Estimates, from a fitted model

Columns: ML-estimated band gap energy [eV]; ML-estimated highest optical phonon frequency [cm⁻¹]
RbSmGeS₄ is 3.14, 419
Sr₀.₀₆₇Ir₀.₆₀₃S₂ is 1.54, 462
YbBiS₃ is 1.10, 305
Sc₂La(PO₄)₃ is 7.02, 1140
HgS₀.₉Se₀.₁ is 1.17, 318
BaZrS₀.₆Se₂.₄ is 1.38, 329
Hg₀.₈₉Sn₀.₁₁S is 1.41, 336
AgZnInTe3 is 1.30, 189
La2CrFeO6 is 1.77, 694
Rb₂BaV₀.₂Nb₁.₈Se₁₁ is 1.36, 335
Y₄PtBi₂Se₁₀ is 0.93, 226
Sb₁₃Se₁₇Br₃ is 1.25, 216
ZnAg₂GeS₄ is 2.54, 395
PrAgGeS₄ is 2.59, 405
Ag2SnGe0.05Te0.95O6 is 2.15, 768
Ba₂MgSi₂S₇ is 4.03, 616
SrSn₂S₅ is 2.09, 363
Br₉P₂S₄Tl₅ is 2.42, 530
Pb0.12Ba0.28Ca0.3Sr0.3MoO4 is 3.77, 907
CsAuO₂ is 2.21, 665
Zn₀.₂₆Cd₀.₇₄S is 2.64, 317
NaTa₂PS₁₀ is 1.95, 630
Sr₀.₉₇Ca₀.₀₃FBiS₂ is 1.06, 344
Li₂GeSeO₆ (R3, No. 146) is 4.88, 820
Eu₃Ho₂P₄Se₁₆ is 1.90, 419
SnV4S8 is 0.24, 426
SmScTeO₆ is 4.20, 733
Na₂₀MgMn₃SnS₁₆ is 2.73, 367
CaPrAsO is 1.79, 430
MgGaAl₀.₈Y₀.₂Te₄ is 1.55, 337
Fe2V2O7 is 0.94, 789
K₂Ga₃CuS₆ is 2.44, 411